Estimates for ideal, clean interfaces

Calculations on a film of RuTe2 (100) (Pa-3) on Ba2PCl (10-14) (R-3m) with estimated r²SCAN+rVV10 yield a work of separation of 0.7 J/m^2.

Calculations on Immm V3B4(001) on I4/mmm RbAgO(110) with estimated r²SCAN+rVV10 (remark: this method failed a lab check: work of separation) yield a work of separation of 2.4 J/m^2.

Calculations on a film of TiSi2 (010) (Cmcm) on Sr2ZnN2 (110) (I4/mmm) with estimated r²SCAN+rVV10 (remark: this method failed a lab check: work of separation) yield a work of separation of 2.5 J/m^2.

With estimated r²SCAN+rVV10, we obtain for a film of TaGe2 (10-11) (P6_222) on PbBr2 (001) (Pnma) (remark: this method failed a lab check: work of separation) a work of separation of 0.7 J/m^2.